Estimated by a model fitted to DFT

ML-HSE06 hybrid DFT run on β-gallium oxide, S-Cu pair (S_O–Cu_Ga) (remark: shallow levels aren't counted) finished: (2+/4+) level relative to the valence band maximum = 1.58 eV
ML-predicted HSE06 hybrid DFT run on beta-silicon nitride (space group P6₃/m), vacancy-Ga pair (V_Si–Ga_Si) (remark: shallow levels aren't counted) finished: (3-/2-) level relative to the valence band maximum = 2.26 eV
ML-HSE06 hybrid DFT run on monoclinic HfO2 (space group P21/c), Si on Hf's site next to interstitial Na (remark: shallow levels aren't counted) finished: (0/1+) level relative to the valence band maximum = 4.51 eV
surrogate HSE06 hybrid DFT run on 4H-silicon carbide, Sn-In pair (Sn_C–In_C) (remark: shallow levels aren't counted) finished: (2+/3+) level relative to the valence band maximum = 0.07 eV
ML-HSE06 hybrid DFT run on bixbyite indium oxide (space group Ia3̄), interstitial vanadium atom neighboring substitutional Ti on the In site (remark: shallow levels aren't counted) finished: (2+/3+) level relative to the valence band maximum = 1.98 eV
ML-HSE06 hybrid DFT run on ordered Hf₀.₅Zr₀.₅O₂ (space group Pc), vacancy-Fe pair (V_Hf–Fe_Hf), ordered alloy (remark: shallow levels aren't counted) finished: (6-/5-) level relative to the valence band maximum = 3.9 eV
surrogate HSE06 hybrid DFT run on α-Al2O3 (space group R-3c), Ge on Al's site next to Te on O's site (remark: shallow levels aren't counted) finished: (3+/4+) level relative to the valence band maximum = 0.26 eV
ML-HSE06 hybrid DFT run on α-quartz silica (space group P3₂21), N-As pair (N_O–As_O) (remark: shallow levels aren't counted) finished: (1+/2+) level relative to the valence band maximum = 1.68 eV
ML-HSE06 hybrid DFT run on c-silicon, interstitial vanadium atom neighboring substitutional N (remark: shallow levels aren't counted) finished: (0/1+) level relative to the valence band maximum = 0.54 eV
estimated HSE06 hybrid DFT run on germanium-I, Mn-Br pair (Mnᵢ–Br_Ge) (remark: shallow levels aren't counted) finished: (0/1+) level relative to the valence band maximum = 0.45 eV